Properties predicted by machine learning for real and hypothetical materials (not simulated directly):

Calculations on the interface of BaSnO3 with AgSbO3 on SrTiO3(001) with an ML model of a dielectric-dependent hybrid with spin–orbit coupling (remark: this method failed a lab check) yield an electron barrier from the first layer into the second of -1.7 eV.

Calculations on Sr0.5Pb0.5SnO3/Na0.5Ag0.5TaO3 on BiScO3(001) with an ML model of a dielectric-dependent hybrid with spin–orbit coupling (remark: this method failed a lab check) yield an electron barrier from the first layer into the second of 0.0 eV.

Calculations on the interface of KNbO3 with Ba0.5Pb0.5Zr0.75Ti0.25O3 on SrTiO3(001) with an ML model of a dielectric-dependent hybrid with spin–orbit coupling (remark: this method failed a lab check) yield an electron barrier from the first layer into the second of 1.3 eV.

Calculations on the interface of β-AlIn0.25Ga0.75O3 with β-AlGaO3 on β-Al0.5Sc1.5O3(010) with an ML model of a dielectric-dependent hybrid with spin–orbit coupling (remark: this method failed a lab check) yield an electron barrier from the first layer into the second of 0.5 eV.

Calculations on β-Al0.5In0.5GaO3/β-Al0.75Ga1.25O3 on β-Ga2O3(−201) with an ML model of a dielectric-dependent hybrid with spin–orbit coupling (remark: this method failed a lab check) yield an electron barrier from the first layer into the second of 0.5 eV.

Calculations on the interface of Ba0.5Sr0.5ZrO3 with BaTiO3 on Ba0.5Sr0.5ZrO3(001) with an ML model of a dielectric-dependent hybrid with spin–orbit coupling (remark: this method failed a lab check) yield an electron barrier from the first layer into the second of -1.7 eV.

With an ML model of a dielectric-dependent hybrid with spin–orbit coupling, we obtain for the interface of La0.5Y0.5LuO3 with Sr0.5Pb0.5ZrO3 on La0.5Bi0.5In0.5Lu0.5O3(001) (remark: this method failed a lab check) an electron barrier from the first layer into the second of -1.8 eV.

Calculations on the interface of LaScO3 with BiSc0.25In0.75O3 on LaScO3(001) with an ML model of a dielectric-dependent hybrid with spin–orbit coupling (remark: this method failed a lab check) yield an electron barrier from the first layer into the second of -1.7 eV.

With an ML model of a dielectric-dependent hybrid with spin–orbit coupling, we obtain for the interface of β-Al0.75In0.25GaO3 with β-Al1.25In0.25Ga0.5O3 on β-Al0.75In0.25GaO3(010) (remark: this method failed a lab check) an electron barrier from the first layer into the second of 0.2 eV.

With an ML model of a dielectric-dependent hybrid with spin–orbit coupling, we obtain for β-Al1.5Ga0.5O3/β-Al0.5In0.25Ga1.25O3 on β-Al1.5In0.25Ga0.25O3(−201) (remark: this method failed a lab check) an electron barrier from the first layer into the second of -1.0 eV.

With an ML model of a dielectric-dependent hybrid with spin–orbit coupling, we obtain for the interface of Sr0.5Pb0.5Sn0.5Ti0.5O3 with Ba0.5Pb0.5Hf0.5Ti0.5O3 on KTa0.5Nb0.5O3(001) (remark: this method failed a lab check) an electron barrier from the first layer into the second of -0.3 eV.

With an ML model of a dielectric-dependent hybrid with spin–orbit coupling, we obtain for the interface of LaLuO3 with PbZrO3 on SrZr0.25Sn0.75O3(001) (remark: this method failed a lab check) an electron barrier from the first layer into the second of -2.8 eV.

Calculations on the interface of Sr0.5Pb0.5Sn0.75Ti0.25O3 with LaScO3 on Ca0.5Pb0.5Zr0.5Ge0.5O3(001) with an ML model of a dielectric-dependent hybrid with spin–orbit coupling (remark: this method failed a lab check) yield an electron barrier from the first layer into the second of 1.6 eV.

Calculations on β-In0.5Ga1.5O3/β-In0.25Ga1.75O3 on β-Al0.5Ga1.5O3(001) with an ML model of a dielectric-dependent hybrid with spin–orbit coupling (remark: this method failed a lab check) yield an electron barrier from the first layer into the second of 0.2 eV.

With an ML model of a dielectric-dependent hybrid with spin–orbit coupling, we obtain for the interface of β-Al1.25Ga0.75O3 with β-Al0.5In0.25Ga1.25O3 on β-Ga2O3(010) (remark: this method failed a lab check) an electron barrier from the first layer into the second of -1.1 eV.

Calculations on the interface of SrTiO3 with K0.5Ag0.5NbO3 on Ba0.5Pb0.5SnO3(001) with an ML model of a dielectric-dependent hybrid with spin–orbit coupling (remark: this method failed a lab check) yield an electron barrier from the first layer into the second of -0.5 eV.

With an ML model of a dielectric-dependent hybrid with spin–orbit coupling, we obtain for Ba0.5Sr0.5ZrO3/BaTiO3 on LaScO3(001) (remark: this method failed a lab check) an electron barrier from the first layer into the second of -1.6 eV.

With an ML model of a dielectric-dependent hybrid with spin–orbit coupling, we obtain for the interface of Sr0.5Pb0.5TiO3 with K0.5Ag0.5NbO3 on SrTiO3(001) (remark: this method failed a lab check) an electron barrier from the first layer into the second of -0.6 eV.

With an ML model of a dielectric-dependent hybrid with spin–orbit coupling, we obtain for β-AlIn0.5Ga0.5O3/β-Al1.5Ga0.5O3 on β-AlGaO3(010) (remark: this method failed a lab check) an electron barrier from the first layer into the second of 1.6 eV.

Calculations on the interface of Ba0.5Pb0.5Hf0.25Sn0.75O3 with BaTiO3 on NdScO3(001) with an ML model of a dielectric-dependent hybrid with spin–orbit coupling (remark: this method failed a lab check) yield an electron barrier from the first layer into the second of -0.9 eV.

Calculations on LaAl0.75Sc0.25O3/BaZr0.75Sn0.25O3 on SrTi0.25Ge0.75O3(001) with an ML model of a dielectric-dependent hybrid with spin–orbit coupling (remark: this method failed a lab check) yield an electron barrier from the first layer into the second of -0.7 eV.

With an ML model of a dielectric-dependent hybrid with spin–orbit coupling, we obtain for the interface of CaHfO3 with PbZr0.75Sn0.25O3 on CaTiO3(001) (remark: this method failed a lab check) an electron barrier from the first layer into the second of -2.6 eV.

With an ML model of a dielectric-dependent hybrid with spin–orbit coupling, we obtain for the interface of β-Al0.25In0.25Ga1.5O3 with β-Al1.5Ga0.5O3 on β-Al0.5In0.25Ga1.25O3(010) (remark: this method failed a lab check) an electron barrier from the first layer into the second of 1.4 eV.

With an ML model of a dielectric-dependent hybrid with spin–orbit coupling, we obtain for the interface of SrZrO3 with PbGeO3 on SrTiO3(001) (remark: this method failed a lab check) an electron barrier from the first layer into the second of -3.7 eV.